# Approximate values from a learned model for possibly hypothetical materials (not calculations)

- Sc₂Cr₅Ni₁₀Pd₃ (space group P4/nmm): ML-DFT (r2SCAN) current spin polarization 0 %
- RbCr₅Te₈ (space group C2/m): ML-r2SCAN+rVV10 current spin polarization 95 %
- Ba₂NiTa₃O₁₂ (space group P4/mmm): ML-r2SCAN+U current spin polarization 91 %
- V₆Zn (space group R-3): ML-DFT (r2SCAN) current spin polarization 3 %
- Mg₉FeCu₃Si₂Sn₆ (space group P4mm): ML-DFT (r2SCAN) current spin polarization 26 %
- ScMn₈GaCo₂ (space group P3m1): ML-DFT (r2SCAN) current spin polarization 15 %
- TaRuVAl (space group F-43m): ML-DFT (r2SCAN) current spin polarization -22 %
- Ce3Ti (space group P21/m): ML-DFT (r2SCAN) current spin polarization -21 %
- CaFePu₂N₄ (space group Cmcm): ML-DFT (r2SCAN) current spin polarization 100 %
- LaCr₄Al₈ (space group I4/mmm): ML-DFT (r2SCAN) current spin polarization 2 %
- PdCa₃Cu₂ (space group P4/mmm): ML-DFT (r2SCAN) current spin polarization 10 %
- ScNi₅ (space group F-43m): ML-DFT (r2SCAN) current spin polarization 11 %